AcSe₂S [Cmcm], neutral sulfur vacancy (VS), under sulfur-rich conditions
functional: ML-r2SCAN meta-GGA
ΔE_f: 2.84 eV

GaBeF₅ [C2/c]
functional: ML-r2SCAN meta-GGA
m_h*: 7.8 mₑ